Output of a DFT surrogate for materials that may not exist (not first-principles results).

We ran ML-RPBE on a (110)-oriented surface of cubic FeGe (iron germanide) [Pm-3m, cubic] and found that its DFT-RPBE adsorption energy E_ads of O is 0.3 eV.
When the (110) cubic TiRu2Ge surface [Fm-3m, cubic] is calculated with ML-RPBE, the DFT-RPBE adsorption energy E_ads of O is -0.8 eV.
We ran ML-RPBE on the (510) monoclinic Y5O2 surface [C2/c, monoclinic] and found that its DFT-RPBE CO adsorption energy is -3.0 eV.
When the (001) orthorhombic NiY4Ge8 surface [Pmm2, orthorhombic] is calculated with ML-r²SCAN, the N adsorption energy (r2SCAN) is -0.5 eV.
We ran an ML model of the study of adsorption in HSE06+D4 (starting from r²SCAN+rVV10's structures) on the (211) cubic ZrSc2YN4 surface [I-43m, cubic] and found that its HSE06-D4 adsorption energy of CO is -1.8 eV.
When a (010)-oriented surface of orthorhombic LaP (lanthanum phosphide) [Cmcm, orthorhombic] is calculated with ML-r²SCAN, the H adsorption energy (r2SCAN) is 0.1 eV.
We ran ML-RPBE on the (301) orthorhombic RhLa3Se2 surface [Imm2, orthorhombic] and found that its DFT-RPBE adsorption energy E_ads of N is -1.3 eV.
We ran ML-RPBE on the (10-10) surface of Zr5Sn3Co [P63/mcm] and found that its DFT-RPBE adsorption energy E_ads of O is -2.4 eV.
We ran ML-BEEF-vdW, on RPBE's structures on the (122) orthorhombic Li5Ge3Sb surface [Amm2, orthorhombic] and found that its adsorption energy ΔE_H calculated with the BEEF-vdW functional is -0.1 eV.
We ran ML-RPBE on the (11-20) rhombohedral Nb2Cu15Ce2 surface [R-3m, rhombohedral] and found that its DFT-RPBE adsorption energy E_ads of H is -0.6 eV.
We ran ML-RPBE on the (11-20) rhombohedral Ni9Y2Ca surface [R3m, rhombohedral] and found that its DFT-RPBE adsorption energy E_ads of O is -1.6 eV.
When the (001) surface of Hf2Ti3Mo3W2C10 [Pmmn] is calculated with ML-r²SCAN, the ΔE_H2O* (r2SCAN) is -0.7 eV.
When the (001) orthorhombic Ti7Ta16UZrC7 surface [Pmma, orthorhombic] is calculated with ML-r²SCAN, the ΔE_HCOO* (r2SCAN) is -3.6 eV.
When the (11-20) trigonal Cu8W12KSe8 surface [P3m1, trigonal] is calculated with ML-RPBE, the DFT-RPBE OH adsorption energy is -0.6 eV.
When the (201) tetragonal CaSr4Ge4Sb4 surface [P4/mbm, tetragonal] is calculated with ML-RPBE, the DFT-RPBE adsorption energy E_ads of N is 0.6 eV.
We ran ML-RPBE on the (001) tetragonal TiHfSi surface [P4/nmm, tetragonal] and found that its DFT-RPBE adsorption energy E_ads of N is -1.3 eV.